Approximate values from a learned model (not calculations).

When an ErAu/aluminum nitride (10-10) Schottky junction is calculated with ML-DFT-r2SCAN, the interface energy E_int is 1.15 J/m².
We ran ML-DFT-HSE06 on LiGaBi2Se6(111) (space group P42/nnm) (from the bulk band edges) and found that its E_vac − E_VBM is 5.51 eV.
We ran ML-DFT-r2SCAN on Y2Mg4Si3Sn2Ru (space group Pm) and found that its E_f is -0.43 eV/atom.
We ran ML-r2SCAN with HSE06 band edges on a PtPb4/O-terminated diamond(111) Schottky junction (remark: this method failed a lab check) and found that its n-type Schottky barrier height is 4.05 eV.
We ran ML-r2SCAN+U and HSE06 on CaNiMnO4 (space group Imma) and found that its static k value is 11.7.
When zinc(0001)/spinel-type magnesium aluminate (001) is calculated with ML-r2SCAN+rVV10 with HSE06 band edges, the n-type Schottky barrier height is 3.15 eV.
We ran ML-r2SCAN+rVV10 with HSE06 band edges on Y6WO12(11-20) deposited on zinc thiogallate (100) and found that its valence band offset ΔEv (positive if lower in ZnGa2S4) is 1.80 eV.
We ran ML-r2SCAN+rVV10 with HSE06 band edges on P4/nmm LaOF(100) on P63/mmc YSF(10-10), fit 3 and found that its valence band offset ΔEv (positive if lower in YSF) is 0.25 eV.